ML estimates for materials that may not exist (not calculations).

[ML-r2SCAN shifted to the HSE06 gap] natisite-type Li2TiSiO5: direct absorption onset at α = 1 μm⁻¹ = 5.70 eV